interface between ErSi and H-terminated diamond (001) by ML-DFT (r2SCAN) => interface energy 1.54 J/m²
interface between PdCu and diamond (001) by ML-DFT (r2SCAN) => interface energy 4.18 J/m²
interface between PtCoO2 and AlGaN2 (000-1) by ML-DFT (r2SCAN) => interface energy -2.34 J/m²
interface between RhGe and 3C-SiC (110) by ML-DFT (r2SCAN) => interface energy 1.89 J/m²